These calculated values have been blurred a little, so none is exact

{"compound": "monoclinic HfO2", "space_group": "P2_1/c, monoclinic", "system": "Ca-for-Hf substitution adjacent to a Lu-for-Hf substitution", "method": "approximate DFT-HSE06", "remark": "the host may rearrange around Ca_Hf–Lu_Hf(-1); the host may rearrange around Ca_Hf(0)", "association energy for (Ca_Hf-Lu_Hf)^- from Ca_Hf^0 + Lu_Hf^- (positive means attraction) [eV]": 0.6}
{"compound": "tetragonal HfSiO4", "space_group": "I4_1/amd, tetragonal", "system": "Al-for-Si substitution adjacent to an Al-for-Si substitution", "method": "approximate DFT-HSE06", "remark": "the host may rearrange around Al_Si–Al_Si(+2)", "association energy for (Al_Si-Al_Si)^2+ from Al_Si^+ + Al_Si^+ (positive means attraction) [eV]": 0.71}
{"compound": "quartz (SiO2)", "space_group": "P3_221, trigonal", "system": "P-for-Si substitution adjacent to a S-for-O substitution", "method": "approximate DFT-HSE06", "association energy for E_F at midgap (positive means attraction) [eV]": 0.28}
{"compound": "monoclinic ZrO2", "system": "F-for-O substitution adjacent to a F-for-O substitution", "method": "approximate DFT-HSE06", "association energy for neutral defects (positive means attraction) [eV]": 0.06}
{"compound": "zinc-blende SiGe", "space_group": "F-43m", "system": "interstitial F next to interstitial F, an ordered alloy", "method": "approximate DFT-HSE06", "remark": "F_i–F_i(0) can rearrange into a lower defect; at or just beyond a band edge in HSE06", "transition level (0/2-) above E_v [eV]": 1.14}
{"compound": "GaSb", "system": "gallium–antimony divacancy", "method": "approximate DFT-HSE06", "remark": "v_Sb can rearrange into a lower defect", "association energy for (Va_Ga-Va_Sb)^0 from Va_Ga^- + Va_Sb^+ (positive means attraction) [eV]": 1.82}
{"compound": "wurtzite AlN", "space_group": "P63mc", "system": "S on N's site next to S on N's site", "method": "approximate DFT-HSE06", "association energy for neutral defects (positive means attraction) [eV]": 0.21}
{"compound": "rutile SnO2", "system": "diffusion of O-site N via O vacancies, charge state +1", "method": "approximate DFT-r2SCAN", "migration barrier E_m in the [0 0 1] direction [eV]": 2.06}
{"compound": "MgO", "system": "Ti-for-Mg substitution adjacent to a vacant O site", "method": "approximate DFT-HSE06", "double donor level (2+/+) above E_v [eV]": 2.95}
{"compound": "InP", "system": "Pt diffusing interstitially, charge state 0", "method": "approximate DFT-r2SCAN", "migration barrier for 3D diffusion [eV]": 0.63}
{"compound": "4H-SiC", "space_group": "P6_3mc, hexagonal", "system": "S-for-C substitution adjacent to a vacant Si site", "method": "approximate DFT-HSE06", "remark": "S_C–v_Si can rearrange into a lower defect; v_Si can rearrange into a lower defect", "association energy for (S_C-Va_Si)^- from S_C^+ + Va_Si^2- (positive means attraction) [eV]": 5.76}
{"compound": "θ-Al2O3", "system": "Pd diffusing interstitially, charge state 0", "method": "approximate DFT-r2SCAN", "migration barrier E_m in the [0 1 0] direction [eV]": 0.2}
{"compound": "GaAs", "system": "N-for-As substitution adjacent to H in an interstitial position", "method": "approximate DFT-HSE06", "association energy for (N_As-H_i)^0 from N_As^0 + H_i^+ + e⁻ (positive means attraction) [eV]": 1.73}
{"compound": "diamond cubic Si", "space_group": "Fd-3m", "system": "interstitial Si", "method": "approximate DFT-HSE06", "acceptor level (0/-) above E_v [eV]": 1.17}
{"compound": "GaN", "space_group": "P63mc", "system": "Sb migration by the interstitial mechanism, wurtzite, charge +3", "method": "approximate DFT-r2SCAN", "remark": "In r2SCAN another form that isn't compact lies up to 0.1 eV below the one that the barrier counts from", "migration energy barrier E_m parallel to the (0 0 1) plane [eV]": 1.53}
{"compound": "monoclinic HfZrO4", "space_group": "Pc, monoclinic", "system": "F-for-O substitution adjacent to a Ga-for-Hf substitution, ordered arrangement of the alloy atoms", "method": "approximate DFT-HSE06", "association energy for (F_O-Ga_Hf)^+ from F_O^+ + Ga_Hf^0 (positive means attraction) [eV]": 0.57}
{"compound": "C", "space_group": "Fd-3m", "system": "O on C's site next to Sn on C's site", "method": "approximate DFT-HSE06", "association energy for (O_C-Sn_C)^+ from O_C^+ + Sn_C^0 (positive means attraction) [eV]": 3.03}
{"compound": "monoclinic Ga2O3", "system": "Mg-for-Ga substitution adjacent to a Mg-for-Ga substitution", "method": "approximate DFT-HSE06", "association energy for (Mg_Ga-Mg_Ga)^+ from Mg_Ga^0 + Mg_Ga^+ (positive means attraction) [eV]": -0.1}
{"compound": "rutile TiO2", "space_group": "P4_2/mnm, tetragonal", "system": "Al-for-Ti substitution adjacent to a Nb-for-Ti substitution", "method": "approximate DFT-HSE06", "remark": "sensitive to the host's soft mode", "association energy for (Al_Ti-Nb_Ti)^2+ from Al_Ti^+ + Nb_Ti^+ (positive means attraction) [eV]": 0.28}
{"compound": "zincblende ZnS", "system": "Ge diffusing interstitially, charge state 0", "method": "approximate DFT-r2SCAN", "migration barrier for 3D diffusion [eV]": 1.1}
{"compound": "rutile GeO2", "system": "Mo diffusing interstitially, charge state +5, unpaired electrons: 1", "method": "approximate DFT-HSE06", "remark": "r2SCAN's barrier changed by +0.49 eV from the smaller supercell to the larger, so it may not be converged in the cell's size", "migration barrier E_m in the [0 1 0] direction [eV]": 1.89}
{"compound": "CdTe", "system": "Ga-for-Cd substitution adjacent to a Na-for-Cd substitution", "method": "approximate DFT-HSE06", "association energy for E_F at midgap (positive means attraction) [eV]": 0.18}
{"compound": "CuAu-type InGaAs2", "system": "Sn-for-In substitution adjacent to a vacant Ga site, ordered arrangement of the alloy atoms", "method": "approximate DFT-HSE06", "remark": "Sn_In–v_Ga can rearrange into a lower defect; v_Ga can rearrange into a lower defect", "association energy for (Sn_In-Va_Ga)^- from Sn_In^+ + Va_Ga^2- (positive means attraction) [eV]": 0.75}
{"compound": "Ge", "system": "Bi at a substitutional site adjacent to Bi at a substitutional site", "method": "approximate DFT-HSE06", "association energy for neutral defects (positive means attraction) [eV]": 0.38}